Estimates, from a fitted model

# ML-estimated volume per atom [Å^3]
(PH₃NH₃)₃Bi₂I₉ 20
Cs₄CrF₆ 23
TbGe12Ru4 16.9
Ta₂.₈₈Al₀.₁₂In (space group #123) 18.5
TlGaW2O8 16.1
Cs₂RuO₃ 21
Zr₂CrO₅ 12.2
O₅H₂I 11.5
SrNa₆C₆N₄ (space group #15) 16.6
YBrO 20
NdSiAgO4 13.3
InTaS₂ 20
Ce₄Rb₂SiO₉ 16.6
FeF₅ 13.3
IrS₃O₁₁ 13.2
NbTe₁₀V₃Cu₃ 24
CsFeH₄F₃O₂ 12.5
Al₂CrFeO₆ 9.5
SmFe₄Ni₃O₁₂ (space group #204) 10.0
CsB₃H₁₂N₂ 11.0
AuAg2I5 33
LiCu2Cl5 20
ScSO₄ 12.5
Sb3CSe2O2F5 19.0
Ca₂Bi₅BrO₉ 17.7
CaNbHNiO₅ (space group #19) 10.8
Cd2H4SNClO5 12.0
RbHgC₃N₃O₃ 16.7
Cd3N 18.0
VSi₄H₁₄S₂NO₂ (space group #14) 12.3
LaEu₂NbO₆ 14.7
Na₉SmPt₃Br₁₈ 30